Surrogate-model predictions

At the ML-estimated r²SCAN+rVV10 level, P6<sub>2</sub>22 NbSi<sub>2</sub>(10-10)/I4<sub>1</sub>/amd YSi<sub>2</sub>(001) shows a work of separation of 2.6 J/m².
At the ML-estimated r²SCAN+rVV10 level, Pnma Bi<sub>2</sub>S<sub>3</sub>(100)/I-42d CdGeAs<sub>2</sub>(100) shows a work of separation of 0.54 J/m².
At the ML-estimated r²SCAN+rVV10 level, Fm-3m Pd(100)/P-42<sub>1</sub>m AgYTe<sub>2</sub>(100) (remark: this method failed a lab check: work of separation) shows a work of separation of 2.36 J/m².
According to ML-estimated r²SCAN+rVV10, Cmcm ZrGe<sub>2</sub>(021)/I4/m CsAgO(110) (remark: this method failed a lab check: work of separation) has a work of separation of 0.55 J/m².
At the ML-estimated r²SCAN+rVV10 level, Fddd TiSi2(001) on I4/mmm La2BiO2(103) shows a work of separation of 1.6 J/m².
According to ML-estimated r²SCAN+rVV10, Cmcm CrB(021) on P-62m Pt2Ge(11-21) has a work of separation of 4.06 J/m².
According to ML-estimated r²SCAN+rVV10, the interface between Ca(001) and NaTaO<sub>3</sub>(120) (orthorhombic perovskite structure) (remark: this method failed a lab check: a work of adhesion's change between two substrates) has a work of separation of 1.29 J/m².
At the ML-estimated r²SCAN+rVV10 level, P4<sub>2</sub>/mnm ZnF<sub>2</sub>(110)/F-43m BeS(110) shows a work of separation of 1.15 J/m².
According to ML-estimated r²SCAN+rVV10, Cmce P(010)/P4<sub>2</sub>/mnm SnO<sub>2</sub>(110) has a work of separation of 0.43 J/m².
According to ML-estimated r²SCAN+rVV10, Fm-3m Al(111)/I-42d AgAlTe<sub>2</sub>(101) (remark: this method failed a lab check: work of separation) has a work of separation of 0.81 J/m².
At the ML-estimated r²SCAN+rVV10 level, Pnma Ru<sub>4</sub>Si<sub>3</sub>(001)/Fm-3m NbC(100) shows a work of separation of 2.59 J/m².
According to ML-estimated r²SCAN+rVV10, Cmcm V<sub>2</sub>B<sub>3</sub>(010)/Pm-3m Cu<sub>3</sub>Au(100) has a work of separation of 4.1 J/m².
At the ML-estimated r²SCAN+rVV10 level, P-3m1 CaMg<sub>2</sub>N<sub>2</sub>(0001)/Immm Li<sub>2</sub>PdO<sub>2</sub>(001) shows a work of separation of 0.93 J/m².
According to ML-estimated r²SCAN+rVV10, I-43d Y<sub>2</sub>C<sub>3</sub>(100)/Pm-3m BaNbO<sub>3</sub>(100) has a work of separation of 2.09 J/m².
According to ML-estimated r²SCAN+rVV10, P63mc MoN(11-20) on Pnma Ni2Ge(001) has a work of separation of 3.7 J/m².
At the ML-estimated r²SCAN+rVV10 level, Fm-3m TaN(100)/F-43m CdSe(100) (remark: this method failed a lab check: work of separation) shows a work of separation of 1.1 J/m².
At the ML-estimated r²SCAN+rVV10 level, Im-3m W(111) on Immm LiC(112) (remark: this method failed a lab check: work of separation) shows a work of separation of 2.19 J/m².
At the ML-estimated r²SCAN+rVV10 level, P63mc ZnO(0001)A on Fm-3m RbCl(100) shows a work of separation of 0.53 J/m².
According to ML-estimated r²SCAN+rVV10, I4/m Ba<sub>2</sub>CaWO<sub>6</sub>(110)/I-42d CdGeAs<sub>2</sub>(100) has a work of separation of 1.32 J/m².
According to ML-estimated r²SCAN+rVV10, R-3m NaLuS2(10-14) on Fd-3m Si(110) has a work of separation of 0.81 J/m².
According to ML-estimated r²SCAN+rVV10, Fm-3m Pb(111)/Im-3m Na(110) has a work of separation of 0.8 J/m².
At the ML-estimated r²SCAN+rVV10 level, C2/m Sr2Ru3O10(100) on Im-3m Ta(100) shows a work of separation of 4.01 J/m².
According to ML-estimated r²SCAN+rVV10, Pm-3n Mo<sub>3</sub>Ga(111)/Cmcm BaZnOS(110) (remark: this method failed a lab check: work of separation) has a work of separation of 2.79 J/m².
At the ML-estimated r²SCAN+rVV10 level, C2/c LuNbO<sub>4</sub>(22-1)/Pmn2<sub>1</sub> Cu<sub>2</sub>CdSiS<sub>4</sub>(010) shows a work of separation of 0.71 J/m².